Task: estimate the ML-r2SCAN result for hexagonal Sr6TcIn2 (No. 189).
Answer: rigidity modulus 12.2 GPa

Q: What does ML-r2SCAN+rVV10 give for Cu3InSn4 (I-42m)?
A: The rigidity modulus is 25.9 GPa.

Task: estimate the ML-r2SCAN+rVV10 result for rhombohedral MgMo6Cl14 (No. 148).
Answer: rigidity modulus 9.9 GPa

Task: estimate the ML-r2SCAN result for Ti8Mn4IrRh (Immm).
Answer: rigidity modulus 82 GPa

Q: What does ML-r2SCAN+rVV10 give for rhombohedral PrAtF2 (No. 166)?
A: The rigidity modulus is 22.8 GPa.

Q: What does ML-r2SCAN+rVV10 give for orthorhombic Ba2SiS4 (No. 55)?
A: The rigidity modulus is 18.8 GPa.

Task: estimate the ML-r2SCAN+rVV10 result for orthorhombic C2H2FN3 (No. 29).
Answer: rigidity modulus 8.4 GPa

Task: estimate the ML-r2SCAN+U+rVV10 result for monoclinic Al7V4GaHg2S14 (No. 12).
Answer: rigidity modulus 20.9 GPa

Q: What does ML-r2SCAN give for CeNi9Si2 (I41/amd)?
A: The rigidity modulus is 79 GPa.

Q: What does ML-r2SCAN+U+rVV10 give for triclinic MnH3C7O3 (No. 2)?
A: The rigidity modulus is 7.5 GPa.

Q: What does ML-r2SCAN give for trigonal Sc8Pd3Pt2 (No. 157)?
A: The rigidity modulus is 27.0 GPa.

Task: estimate the ML-r2SCAN result for trigonal Ca2PdAu3Ge2 (No. 156).
Answer: rigidity modulus 29.7 GPa